Surrogate-model predictions

Task: estimate the estimated r²SCAN+rVV10 result for Sn(100) on top of Al-terminated Nb2AlC(0001) (211 MAX structure) (remark: this method has passed no lab check, and failed one on pairs that react).
Answer: work of separation 1.8 J/m²

Q: What does estimated r²SCAN+rVV10 give for SnTe(111) grown on BaAgP(11-20)?
A: The work of separation is 1 J/m².

Q: What does estimated r²SCAN+rVV10 give for Pa(110) grown on Sr(10-10)?
A: The work of separation is 1.6 J/m².

Task: estimate the estimated r²SCAN+rVV10 result for BAsO4(100) grown on RbCl(100).
Answer: work of separation 0.2 J/m²

Q: What does estimated r²SCAN+rVV10 give for ZrRh3(100) grown on KF(100) (remark: this method failed a lab check: work of separation)?
A: The work of separation is 0.9 J/m².

Task: estimate the estimated r²SCAN+rVV10 result for Ce(001) on top of ZrO2(100) (polar orthorhombic hafnia structure) (remark: this method failed a lab check: a work of adhesion's change between two substrates).
Answer: work of separation 2.2 J/m²

Task: estimate the estimated r²SCAN+rVV10 result for Ga(001) grown on NiSi2(110).
Answer: work of separation 1.5 J/m²

Q: What does estimated r²SCAN+rVV10 give for Pb(001) on top of PbWO4(001) (scheelite structure) (remark: this method failed a lab check: a work of adhesion's change between two substrates)?
A: The work of separation is 0.4 J/m².